ML-r2SCAN+rVV10 gives Br2ClHSr (space group P2_1/m, No. 11) an electron effective mass of 0.4 m_0.